Estimates, from a fitted model

# ML-estimated θ_D [K]; ML-estimated formation enthalpy [eV per atom]
Li0.3TaTe0.4S1.6: 220 -1.17
Ge3Cu: 330 0.04
Co2GeSe5: 290 -0.41
BaPd4As3: 240 -0.67
TmAlSi: 390 -0.63
Mo0.68Re0.32: 380 0.03
Nb0.8CoO0.01Sb0.99: 380 -0.37
F11Hf2Hg3: 190 -2.90
Al2Sr3H7Ge6O6: 320 -1.35
CeOs2: 190 -0.26
GeTe6VZr2: 190 -0.77
LaCaPO: 340 -2.54
Y2CoSi8: 500 -0.48
GaTe3: 180 -0.28
BaLaScO4: 410 -3.66
Si1.9Bi0.1Pd: 340 -0.34
LaCoSi2Pb4: 190 -0.25
La2Ta2ZnN6: 400 -1.35
NdBGe3: 300 -0.48
Si2BiPd2: 230 -0.37
La5Mo2O12: 390 -3.25
V0.06Nb0.94: 270 -0.02
NdP2Rh2: 360 -1.16
Pr0.9Os0.12Fe3.88Sb12: 300 -0.21
Lu3GaO: 270 -1.52
EuScSi4N7: 710 -1.53
SrDy2NiSe5: 230 -1.72
Mo8P41: 520 -0.30
Tb3Tm2Cl5O5: 300 -3.43
BaNi2: 180 -0.06
HfSi3: 480 -0.46
AlRhIn3 (Cmmm, no. 65): 240 -0.39